{"compound": "Mg5(BO3)3F", "space_group": "Pnma", "system": "Cl on O's site", "method": "ML-r2SCAN with HSE06 band edges", "remark": "further charges may be stable", "(+/0) level relative to the valence band maximum [eV]": 5.3}
{"compound": "SrZnO2", "space_group": "P3121", "system": "strontium antisite on the zinc site", "method": "ML-HSE", "remark": "further charges may be stable", "(+/0) level relative to the valence band maximum [eV]": 0.6}
{"compound": "CdTa2O6", "space_group": "Pmn21", "system": "oxygen vacancy", "method": "ML-HSE", "remark": "further charges may be stable", "(+/0) level relative to the valence band maximum [eV]": 3.9}
{"compound": "Cs2GeSe3", "space_group": "P21/c", "system": "Se on Ge's site", "method": "ML-HSE", "remark": "further charges may be stable", "(+/0) level relative to the valence band maximum [eV]": 0.6}
{"compound": "YMoSe3", "space_group": "C2/c", "system": "bromine substituting for selenium", "method": "ML-r2SCAN+rVV10 with HSE06 band edges", "remark": "further charges may be stable", "(+/0) level relative to the valence band maximum [eV]": 1.1}
{"compound": "Li2W2O7", "space_group": "P-1", "system": "F on O's site", "method": "ML-r2SCAN with HSE06 band edges", "remark": "further charges may be stable", "(+/0) level relative to the valence band maximum [eV]": 3.7}
{"compound": "Zr3N4", "space_group": "I-43d", "system": "hydrogen interstitial", "method": "ML-r2SCAN with HSE06 band edges", "remark": "further charges may be stable", "(+/0) level relative to the valence band maximum [eV]": 1.6}
{"compound": "CaGeF6", "space_group": "R-3m", "system": "fluorine vacancy", "method": "ML-r2SCAN with HSE06 band edges", "remark": "further charges may be stable", "(+/0) level relative to the valence band maximum [eV]": 5.4}
{"compound": "CdInSbTe", "space_group": "R3m", "system": "sulfur substituting for cadmium", "method": "ML-HSE", "remark": "further charges may be stable", "(+/0) level relative to the valence band maximum [eV]": 0.2}
{"compound": "YTaO4", "space_group": "C2/c", "system": "Cl on O's site", "method": "ML-HSE", "remark": "further charges may be stable", "(+/0) level relative to the valence band maximum [eV]": 4.4}
{"compound": "AgTiWO6", "space_group": "C2/c", "system": "oxygen antisite on the tungsten site", "method": "ML-r2SCAN with HSE06 band edges", "remark": "further charges may be stable", "(+/0) level relative to the valence band maximum [eV]": 0.7}
{"compound": "MgGeSe2", "space_group": "R-3m", "system": "interstitial Mg", "method": "ML-HSE", "remark": "further charges may be stable", "(+/0) level relative to the valence band maximum [eV]": 1.0}
{"compound": "TlPt2Se3", "space_group": "P-3m1", "system": "palladium substituting for selenium", "method": "ML-r2SCAN with HSE06 band edges", "remark": "further charges may be stable", "(+/0) level relative to the valence band maximum [eV]": 0.1}
{"compound": "BaPuTiO6", "space_group": "P-31c", "system": "barium self-interstitial", "method": "ML-r2SCAN with HSE06 band edges", "remark": "further charges may be stable", "(+/0) level relative to the valence band maximum [eV]": 2.3}
{"compound": "1:2 ordered perovskite Ba3MgTa2O9", "system": "tungsten substituting for tantalum", "method": "ML-r2SCAN with HSE06 band edges", "remark": "further charges may be stable", "(+/0) level relative to the valence band maximum [eV]": 3.7}
{"compound": "HgCd3Te4", "space_group": "P-4m2", "system": "In on Cd's site", "method": "ML-DD-RSH-CAM", "remark": "further charges may be stable", "(+/0) level relative to the valence band maximum [eV]": 1.4}
{"compound": "Sr21InGaSn3N20", "space_group": "P-1", "system": "nitrogen vacancy", "method": "ML-r2SCAN with HSE06 band edges", "remark": "further charges may be stable", "(+/0) level relative to the valence band maximum [eV]": 1.8}
{"compound": "BaCO3", "space_group": "Pnma", "system": "fluorine substituting for oxygen", "method": "ML-HSE", "remark": "further charges may be stable", "(+/0) level relative to the valence band maximum [eV]": 3.5}
{"compound": "CaYCuTeSe2", "space_group": "Cmcm", "system": "vanadium substituting for copper", "method": "ML-DD-RSH-CAM", "remark": "further charges may be stable", "(+/0) level relative to the valence band maximum [eV]": 1.3}
{"compound": "Sr2Bi2O7", "space_group": "Imma", "system": "C on Bi's site", "method": "ML-r2SCAN with HSE06 band edges", "remark": "further charges may be stable", "(+/0) level relative to the valence band maximum [eV]": 1.1}
{"compound": "Ba2ZnSi2O7", "space_group": "C2/c", "system": "europium substituting for zinc", "method": "ML-r2SCAN with HSE06 band edges", "remark": "further charges may be stable", "(+/0) level relative to the valence band maximum [eV]": 3.3}
{"compound": "RbDyO2", "space_group": "R-3m", "system": "iron substituting for dysprosium", "method": "ML-HSE", "remark": "further charges may be stable; 4f levels left out", "(+/0) level relative to the valence band maximum [eV]": 0.7}
{"compound": "ErSbO4", "space_group": "I41/amd", "system": "nitrogen substituting for oxygen", "method": "ML-HSE", "remark": "further charges may be stable; 4f levels left out", "(+/0) level relative to the valence band maximum [eV]": 1.5}
{"compound": "In4As3P", "space_group": "P-43m", "system": "carbon substituting for phosphorus", "method": "ML-HSE", "remark": "further charges may be stable", "(+/0) level relative to the valence band maximum [eV]": 0.0}
{"compound": "ZnGeN2", "space_group": "Pna21", "system": "germanium antisite on the zinc site", "method": "ML-HSE", "remark": "further charges may be stable", "(+/0) level relative to the valence band maximum [eV]": 3.0}
{"compound": "Ga7InAs8", "space_group": "F-43m", "system": "silicon substituting for indium", "method": "ML-r2SCAN with HSE06 band edges", "remark": "further charges may be stable", "(+/0) level relative to the valence band maximum [eV]": 1.1}
{"compound": "La2HgO4", "space_group": "C2/m", "system": "lanthanum vacancy", "method": "ML-HSE", "remark": "further charges may be stable", "(+/0) level relative to the valence band maximum [eV]": 1.1}
{"compound": "SrMgF4", "space_group": "Cmc21", "system": "sulfur substituting for fluorine", "method": "ML-HSE", "remark": "further charges may be stable", "(+/0) level relative to the valence band maximum [eV]": 3.7}
{"compound": "Cu2WO4", "space_group": "P-1", "system": "magnesium substituting for copper", "method": "ML-HSE", "remark": "further charges may be stable", "(+/0) level relative to the valence band maximum [eV]": 1.6}
{"compound": "BaPdWO6", "space_group": "P312", "system": "lanthanum substituting for barium", "method": "ML-HSE", "remark": "further charges may be stable", "(+/0) level relative to the valence band maximum [eV]": 2.2}
{"compound": "Cd2ZnSe3", "space_group": "Imm2", "system": "oxygen substituting for selenium", "method": "ML-HSE", "remark": "further charges may be stable", "(+/0) level relative to the valence band maximum [eV]": 0.0}